Estimates, from a fitted model

In Mn2NO the ML-estimated linear thermal expansion coefficient is 10.9 ppm/K at room temperature.
In SrNb4C5 (space group Fm-3m) the ML-estimated linear thermal expansion coefficient is 8.1 ppm/K at room temperature.